Formula; Space group; System; Method; Remark; Result
triclinic NaSn6As24MoSe32; P1; (010) slab; ML-r2SCAN+rVV10; -; surface energy 0.25 J/m²
tetragonal GaAl2Sc3Hf4B8; P4mm; -; ML-r2SCAN+rVV10; -; formation energy -0.82 eV per atom
monoclinic KOH; P2_1/c; (10-3) slab; an ML model of the study of adsorption in HSE06+D4 (starting from r2SCAN's structures); -; adsorption energy of F by HSE06+D4 0.67 eV
orthorhombic Be2CdSe3; Fdd2; Li_Cd center; ML-HSE06; further charges may be stable; transition level above valence band (0/-1) 0.21 eV
amorphous Si29Te71; -; -; ML-r2SCAN+D3; a learned potential made the glass; estimated gap without tail states 1.33 eV
TiS2(0001) [P-3m1]/CuInSe2(101) [I-42d]; -; -; ML-r2SCAN+rVV10 with HSE06 band edges; -; valence offset (film less substrate) 0.25 eV
MgZnO (Mg fraction 0.3125)/InAlN (In fraction 0.0625) heterojunction (substrate: In0.125Ga0.875N(0001)); -; -; ML-HSE06 + spin-orbit coupling; this method failed a lab check; hole barrier from the first layer into the second 0.23 eV
triclinic Nd28C2O41; P-1; -; ML-r²SCAN; -; shear modulus 51 GPa